Machine-learning estimates, not calculations

hexagonal rhodium monotelluride (10-10)/orthorhombic nickel germanide (001) by estimated r2SCAN+rVV10 => interface separation energy 1.59 J m-2
orthorhombic Pd2B(110)/cubic cesium hexachlorostannate (111) by estimated r2SCAN+rVV10 (remark: this method failed a lab check: work of separation) => interface separation energy 0.57 J m-2
orthorhombic barium chloride (100)/tetragonal barium hydride bromide (001) by estimated r2SCAN+rVV10 => interface separation energy 0.56 J m-2
P4/mmm TiAl(110) on R-3m CaCN2(01-12) by estimated r2SCAN+rVV10 (remark: this method failed a lab check: work of separation) => interface separation energy 0.76 J m-2
Pb(001) on ZrN(110) (rock salt structure) by estimated r2SCAN+rVV10 (remark: this method has passed no lab check, and failed one on pairs that react) => work of interfacial separation per unit area 1.77 J m-2
cubic nickel(110)/cubic cadmium telluride (110) by estimated r2SCAN+rVV10 (remark: this method failed a lab check: work of separation) => interface separation energy 1.74 J m-2
cubic HfIr3(111)/cubic YPt2(111) by estimated r2SCAN+rVV10 => interface separation energy 4.28 J m-2
orthorhombic Cu3Sn(001)/orthorhombic Bi2MoO6(100) by estimated r2SCAN+rVV10 (remark: this method failed a lab check: work of separation) => interface separation energy 0.63 J m-2
hexagonal aluminum nitride (0001)B/hexagonal zinc oxide (10-10) by estimated r2SCAN+rVV10 => interface separation energy 2.71 J m-2
hexagonal barium nickelate (10-10)/tetragonal scandium phosphate (110) by estimated r2SCAN+rVV10 => interface separation energy 0.51 J m-2
tetragonal PdHg(101)/cubic Ba3SnO(111) by estimated r2SCAN+rVV10 => interface separation energy 1.79 J m-2
hexagonal beryllium(0001)/rhombohedral alumina(0001) by estimated r2SCAN+rVV10 (remark: this method failed a lab check: work of separation) => interface separation energy 0.87 J m-2
cubic lead fluoride (110)/rhombohedral CuRhO2(01-12) by estimated r2SCAN+rVV10 => interface separation energy 0.98 J m-2
cubic TaIr3(100)/rhombohedral potassium lanthanum sulfide (10-14) by estimated r2SCAN+rVV10 (remark: this method failed a lab check: work of separation) => interface separation energy 1.67 J m-2
cubic tantalum carbide (100)/trigonal Zr5Te6(11-20) by estimated r2SCAN+rVV10 => interface separation energy 1.7 J m-2
Fd-3m TiW(100) [bcc (100)] on P63/mmc PtSb(10-11) by estimated r2SCAN+rVV10 => interface separation energy 4.06 J m-2